A fitted model's guesses for known or invented materials (not first-principles results)

* Cs3YAc2O6 (C2/m, No. 12): ML-HSE06 estimated energy band gap 3.84 eV
* LaHoS3 (P-1, No. 2): ML-HSE06 (remark: 4f levels left out) estimated energy band gap 2.27 eV
* Sn15H16O2S2 (P-1, No. 2): ML-HSE06 estimated energy band gap 1.42 eV
* Ag2MnSiO4 (Pmn21, No. 31): ML-GW (G0W0 from HSE06) estimated energy band gap 2.64 eV
* TlTmF6 (R-3): ML-HSE06 (remark: 4f levels left out) estimated energy band gap 5.76 eV
* Sn3Ga4Sc6HfO20 (C2/m, No. 12): ML-HSE06 estimated energy band gap 3.34 eV
* RaSiO3 (P212121, No. 19): ML-DD-r2SCANH with spin-orbit coupling estimated energy band gap 7.79 eV
* GaAlS3 (C2/m, No. 12): ML-HSE06 estimated energy band gap 2.94 eV
* C10H14N2O4S (P-1, No. 2): ML-GW (G0W0 from r2SCAN) estimated energy band gap 5.55 eV
* KNaFeBr4 (P21, No. 4): ML-HSE06 estimated energy band gap 3.58 eV
* LiAlSe2 (Pna21, No. 33): ML-HSE06 estimated energy band gap 4.21 eV
* Ca2HfS4 (Pbam, No. 55): ML-HSE06 estimated energy band gap 2.42 eV
* Si(SO4)2 (C2/m, No. 12): ML-HSE06 estimated energy band gap 7.36 eV
* Mg24Zn7BeTe32 (P-43m, No. 215): ML-HSEsol estimated energy band gap 2.78 eV
* K2Nb3Cl9 (C2/m, No. 12): ML-HSE06+D3 estimated energy band gap 1.69 eV
* AgCs2RuCl6 (P-3m1, No. 164): ML-HSE06 estimated energy band gap 1.96 eV